Predictions of a model fitted to DFT for materials that may not exist.

Cd3Cu7Mg3SiSr6 (space group C222), (100) facet; ML-RPBE; OH adsorption energy (RPBE): -1.8 eV